## In4Sn7HgI16Br2 (R3c)
ML-r2SCAN+rVV10 results
cohesive energy per atom with spin-orbit coupling (SOC): 2.30 eV/atom

## rhombohedral Sn₃PoS₈ (R-3m)
ML-r2SCAN+rVV10 results
cohesive energy per atom with spin-orbit coupling (SOC): 3.39 eV/atom

## Y4TaFeGe3 (P2221)
ML-r²SCAN results
cohesive energy per atom with spin-orbit coupling (SOC): 5.10 eV/atom

## Hf2ZrPd9 (P4/mmm)
ML-r²SCAN results
cohesive energy per atom with spin-orbit coupling (SOC): 5.43 eV/atom

## orthorhombic V₆WCr (Cmmm)
ML-r²SCAN results
cohesive energy per atom with spin-orbit coupling (SOC): 4.87 eV/atom

## triclinic Ca₆Co₂Ni₃Ag₁₈Pt₃ (P1)
ML-r²SCAN results
cohesive energy per atom with spin-orbit coupling (SOC): 3.38 eV/atom

## monoclinic HfTi₅C₃ (C2/m)
ML-r²SCAN results
cohesive energy per atom with spin-orbit coupling (SOC): 6.53 eV/atom

## Ta2CdSe4S2 (R-3m)
ML-r2SCAN+rVV10 results
cohesive energy per atom with spin-orbit coupling (SOC): 4.60 eV/atom

## monoclinic CaSnAl₂I₈ (P2₁/c)
ML-r2SCAN+rVV10 results
cohesive energy per atom with spin-orbit coupling (SOC): 2.78 eV/atom

## tetragonal La₅Ni₂Pt (I4/mcm)
ML-r²SCAN results
cohesive energy per atom with spin-orbit coupling (SOC): 4.65 eV/atom

## orthorhombic HfTi₂P (Cmcm)
ML-r²SCAN results
cohesive energy per atom with spin-orbit coupling (SOC): 5.61 eV/atom

## tetragonal Mo₂B (I4/mcm)
ML-r²SCAN results
cohesive energy per atom with spin-orbit coupling (SOC): 6.14 eV/atom

## La3ScSb4 (Cmmm)
ML-r2SCAN+rVV10 results
cohesive energy per atom with spin-orbit coupling (SOC): 4.82 eV/atom

## orthorhombic HfU₇Al₇Ge₁₆ (Cmcm)
ML-r²SCAN results
cohesive energy per atom with spin-orbit coupling (SOC): 4.45 eV/atom

## AlNiGe2 (Cmmm)
ML-r²SCAN results
cohesive energy per atom with spin-orbit coupling (SOC): 4.08 eV/atom

## orthorhombic BiZr₃₁O₆₄ (Amm2)
ML-r²SCAN results
cohesive energy per atom with spin-orbit coupling (SOC): 7.26 eV/atom

## cubic SiGa₇ (Fm-3m)
ML-r²SCAN results
cohesive energy per atom with spin-orbit coupling (SOC): 2.83 eV/atom

## Sc2Au4GaSn3 (P-4m2)
ML-r²SCAN results
cohesive energy per atom with spin-orbit coupling (SOC): 3.86 eV/atom

## cubic Ca₃ScAlSb₄ (P-43n)
ML-r²SCAN results
cohesive energy per atom with spin-orbit coupling (SOC): 3.58 eV/atom

## rhombohedral Hf₁₀GaAg₂Sb₅ (R3m)
ML-r²SCAN results
cohesive energy per atom with spin-orbit coupling (SOC): 4.95 eV/atom

## tetragonal Na₂OsCl₆ (I4/mmm)
ML-r2SCAN+rVV10 results
cohesive energy per atom with spin-orbit coupling (SOC): 3.30 eV/atom

## monoclinic Ca₂HfZrAs₄ (P2/m)
ML-r²SCAN results
cohesive energy per atom with spin-orbit coupling (SOC): 4.79 eV/atom

## rhombohedral BaAg₂Au (R3m)
ML-r²SCAN results
cohesive energy per atom with spin-orbit coupling (SOC): 3.21 eV/atom

## tetragonal Fe₂RuZnC (P4/mmm)
ML-r²SCAN results
cohesive energy per atom with spin-orbit coupling (SOC): 4.79 eV/atom

## rhombohedral Ba₃Rh₈Sn (R3m)
ML-r²SCAN results
cohesive energy per atom with spin-orbit coupling (SOC): 4.47 eV/atom

## triclinic ZnAuGaS₃ (P1)
ML-r2SCAN+rVV10 results
cohesive energy per atom with spin-orbit coupling (SOC): 3.54 eV/atom

## trigonal Sc₂Mg₃Pd₄ (P-3m1)
ML-r²SCAN results
cohesive energy per atom with spin-orbit coupling (SOC): 3.99 eV/atom

## tetragonal YGeAg (P4/nmm)
ML-r²SCAN results
cohesive energy per atom with spin-orbit coupling (SOC): 4.26 eV/atom

## rhombohedral PdAl₂Ag₄ (R-3m)
ML-r²SCAN results
cohesive energy per atom with spin-orbit coupling (SOC): 3.44 eV/atom

## L21 DyAu₂In
ML-r²SCAN results
cohesive energy per atom with spin-orbit coupling (SOC): 4.19 eV/atom

## orthorhombic Pr₂MgBiSb₄ (Pmmn)
ML-r2SCAN+rVV10 results
cohesive energy per atom with spin-orbit coupling (SOC): 3.70 eV/atom

## monoclinic Mg₂Ga₃Bi₂Pd₃Pb₂Au₂ (C2/m)
ML-r²SCAN results
cohesive energy per atom with spin-orbit coupling (SOC): 3.02 eV/atom